These calculated values have been blurred a little, so none is exact

With approximate HSE06 hybrid DFT, we obtain for B on C's site next to B on Si's site in 4H-SiC in P63mc an association energy (E_F at midgap, positive means attraction) of -0.1 eV. With approximate HSE06 hybrid DFT, we obtain for a Sc–Sc defect pair (Sc_Hf–Sc_Hf) in polar orthorhombic hafnium oxide in Pca2₁, no. 29 an association energy (neutral pair from neutral constituents, positive means attraction) of 0.87 eV.